Machine-learning estimates, not calculations

When P6/mmm VB2(10-11) on Fm-3m TiC(100) is calculated with surrogate r2SCAN+rVV10, the work of separation is 2.46 J/m².

When P4/nmm LaOF(101) on Fm-3m Rb2O(111) is calculated with surrogate r2SCAN+rVV10, the work of separation is 0.32 J/m².

When YPt₂(110) covered by FeRh(100) is calculated with surrogate r2SCAN+rVV10, the work of separation is 3.56 J/m².

When Sr(101̄0) covered by 1T'-MoTe₂(001) is calculated with surrogate r2SCAN+rVV10, the work of separation is 1.35 J/m².

When ScAl₃N₄(010) [wurtzite (11-20)] covered by monoclinic MoO₂(100) is calculated with surrogate r2SCAN+rVV10 (remark: this method failed a lab check: work of separation), the work of separation is 2.91 J/m².

We ran surrogate r2SCAN+rVV10 on ferroelectric orthorhombic HfO₂(110) covered by FeRh(110) (remark: this method failed a lab check: work of separation) and found that its work of separation is 1.84 J/m².

When SiC(111)B [F4̄3m] covered by CaSc₂O₄(100) is calculated with surrogate r2SCAN+rVV10, the work of separation is 1.94 J/m².

When NiF₂(100) covered by ErNiSb(110) is calculated with surrogate r2SCAN+rVV10, the work of separation is 1.19 J/m².

We ran surrogate r2SCAN+rVV10 on BaO₂(001) covered by BeSe(110) and found that its work of separation is 0.42 J/m².

We ran surrogate r2SCAN+rVV10 on Pt(111) on N-ended Ti3AlN(001) (antiperovskite structure) (remark: this method has passed no lab check, and failed one on pairs that react) and found that its work of separation is 4.47 J/m².

We ran surrogate r2SCAN+rVV10 on PbSe(110) covered by Fe₃O₄(100) (remark: this method failed a lab check: work of separation) and found that its work of separation is 0.8 J/m².

We ran surrogate r2SCAN+rVV10 on NbAs₂(201̄) covered by TbHg(111) and found that its work of separation is 2.5 J/m².

When Ta₂C(101̄0) covered by TiTe₂(0001) is calculated with surrogate r2SCAN+rVV10, the work of separation is 1.99 J/m².

When Pnma IrSi(011) on P63/mmc BaAgP(10-10) is calculated with surrogate r2SCAN+rVV10 (remark: this method failed a lab check: work of separation), the work of separation is 1.3 J/m².

When R-3m PdCoO2(01-12) on Fm-3m GeTe(110) is calculated with surrogate r2SCAN+rVV10 (remark: this method failed a lab check: work of separation), the work of separation is 1.14 J/m².

When Pb(111) deposited on Sr-ended orthorhombic perovskite-type SrZrO₃(101) is calculated with surrogate r2SCAN+rVV10 (remark: this method failed a lab check: a work of adhesion's change between two substrates), the work of separation is 0.58 J/m².

We ran surrogate r2SCAN+rVV10 on Hf₂Ge(112) covered by YPt₂(111) and found that its work of separation is 4.31 J/m².

We ran surrogate r2SCAN+rVV10 on RbH(100) covered by MnO₂(110) and found that its work of separation is 1.05 J/m².

When ZnSe₂(100) covered by Sc₃InN(100) is calculated with surrogate r2SCAN+rVV10 (remark: this method failed a lab check: work of separation), the work of separation is 3.82 J/m².

We ran surrogate r2SCAN+rVV10 on Pm-3m CsBr(100) on Cc Cu2SiS3(010) and found that its work of separation is 0.3 J/m².

We ran surrogate r2SCAN+rVV10 on SrHfO₃(101) covered by CuAu₃(100) (remark: this method failed a lab check: work of separation) and found that its work of separation is 1.44 J/m².

We ran surrogate r2SCAN+rVV10 on Mo₅Ge₃(110) covered by TiRe(110) and found that its work of separation is 4.9 J/m².

We ran surrogate r2SCAN+rVV10 on CoSn(0001) covered by YNi₂(111) and found that its work of separation is 3.93 J/m².

We ran surrogate r2SCAN+rVV10 on SrO₂(001) covered by MgIn₂S₄(100) and found that its work of separation is 0.32 J/m².